Q: What does ML-DFT (r2SCAN) give for tetragonal RbIO4 in I41/a (temp. 300 K)?
A: The κL (isotopically pure) is 0.95 W/m-K.

Q: What does ML-DFT (r2SCAN) give for tetragonal Ba6Mg15Zn9Ni10O40 in I4/mmm (temp. 300 K)?
A: The κL (isotopically pure) is 5.1 W/m-K.